Neural-network predictions

(100) tetragonal Ba$_{2}$YTaO$_{6}$ surface, from the bulk band edges by ML-HSE06 -> ionization potential 6.81 eV
Co20Al3Lu6 in Fm-3m, neutral Co vacancy, Co-rich by ML-r2SCAN -> formation energy 0.60 eV
Sn in No. 141, dilute Mn dopant by ML-r2SCAN -> heat of solution from its element 0.54 eV
CrFeSb2 in P-3m1, (0001) surface by ML-r2SCAN -> work function 4.16 eV
K2AsF5 in Cmcm by ML-r²SCAN+rVV10 -> estimated band gap 5.57 eV
CdP$_{4}$ in No. 14 by ML-r2SCAN -> electron effective mass 0.56 m_e
SrMg26VO28 in P2/m by ML-r2SCAN (remark: without LO-TO splitting) -> highest zone-center phonon 665 cm-1
Pd$_{4}$Ge$_{2}$AuH$_{3}$ in No. 123 by ML-r²SCAN+rVV10 -> shear modulus 31.1 GPa
CsK$_{2}$O in No. 187 by ML-r²SCAN+rVV10 -> estimated band gap 0.00 eV
MgBe$_{2}$Te$_{3}$ in No. 9, Fe atom occupying a Mg lattice site by ML-HSE06 (remark: further charges may be stable) -> transition level above valence band (0/-1) 2.05 eV
(100) RbHgCl$_{2}$F surface in No. 11, from the bulk band edges by ML-HSE06 -> ionization potential 7.41 eV
Pd3Pb on AlGaAs2(001) by ML-r2SCAN -> interface energy 0.33 J/m²
(010) CaZn$_{3}$S$_{4}$ surface in No. 36 by ML-r²SCAN+rVV10 -> ionization potential 5.96 eV
AgInS$_{2}$ in No. 122, P atom occupying a S lattice site, at the chemical potential limit most favorable to the defect by ML-r²SCAN with HSE06 band edges (remark: further charges may be stable) -> formation energy with Fermi level in mid gap 1.34 eV
Ti$_{5}$Sn$_{3}$/BeTe(001) Schottky contact by ML-r²SCAN with HSE06 band edges (remark: this method failed a lab check) -> electron barrier 1.61 eV
glassy GaGeS (atomic ratio Ga:Ge:S = 16:16:68) by ML-r²SCAN+D3 (remark: a learned potential made the glass) -> formation energy -0.37 eV/atom